Rough figures, taken from calculations and perturbed at random.

As for the Sn(100)/anatase-structured TiO2(001) interface, the n-type Schottky barrier height with approximate r2SCAN+rVV10 with HSE06 band edges comes out at about 0.1 eV.
Our approximate r2SCAN+rVV10 with HSE06 band edges estimate of the n-type Schottky barrier height for TaN(11-20) [P-6m2]/ferroelectric orthorhombic ZrO2(210) (remark: this method failed a lab check: a barrier's change between two metals on one substrate) is 1.6 eV.
Our approximate r2SCAN+rVV10 with HSE06 band edges estimate of the n-type Schottky barrier height for rhombohedral Sb(0001)/orthorhombic Ag2BaSnSe4(010) (remark: this method failed a lab check: a barrier's change between two metals on one substrate) is -0.30 eV.
Using approximate r2SCAN+rVV10 with HSE06 band edges, we find that the n-type Schottky barrier height for Al3Sc(111) on LaScO3(100) (orthorhombic perovskite structure) is about 1.95 eV.
Our approximate r2SCAN+rVV10 with HSE06 band edges estimate of the n-type Schottky barrier height for the Ta(110)/SrHfO3(001) interface is 1.53 eV.
The short answer is that the approximate r2SCAN with HSE06 band edges n-type Schottky barrier height for TiGe2 on a Cd2SeTe(001) substrate (remark: this method failed a lab check: a barrier's change between two contacts on one III–V crystal; this method failed a lab check: a barrier's change between two nitrides or other such compounds on Si or Ge) is about -0.1 eV.
